Estimated by a model fitted to DFT

estimated HSE06 predicts that the Cd interstitial with charge +2 in In2O3 (bixbyite) has a kinetic barrier to long-range diffusion of 0.75 eV.
ML-predicted r2SCAN predicts that P on the O site paired with a O vacancy with charge 0 in polar orthorhombic HfO2 has a migration enthalpy of 2.2 eV.
ML-predicted r2SCAN gives the W_Y–V_Y complex with charge 0 in Y2O3 (bixbyite) a migration barrier of 3.26 eV.
surrogate HSE06 predicts that interstitially diffusing Mg in charge state +2 in ZnTe (zinc-blende) has a migration energy of 0.75 eV.